formula & space group & system & method & remark & result \\
\hline
ZnBe3Se4 & P-43m & Zr on Se's site & an ML model of the study of a defect (r²SCAN, against HSE06's band edges, with one trapped carrier's self-interaction removed) & further charges may be stable & ΔH_f of the defect at E_F = E_VBM + E_g/2 in its most favorable growth limit 4.50 eV \\
Mg2P2Se6 & R-3, No. 148 & Br substituting for Se, growth conditions giving the lowest defect formation energy & ML-r²SCAN+rVV10 with HSE06 band edges & further charges may be stable & energy of defect formation with the Fermi level at the gap centre 1.42 eV \\
Mg2O4Si & Imma, No. 74 & Ga substituting for Si & an ML model of the study of a defect (r²SCAN, against HSE06's band edges, with one trapped carrier's self-interaction removed) & further charges may be stable & ΔH_f of the defect at E_F = E_VBM + E_g/2 in its most favorable growth limit -0.06 eV \\
BaN2O2Si2 & Pbcn, No. 60 & Sb substituting for Si, growth conditions giving the lowest defect formation energy & ML-r²SCAN with HSE06 band edges & further charges may be stable & energy of defect formation with the Fermi level at the gap centre 2.83 eV \\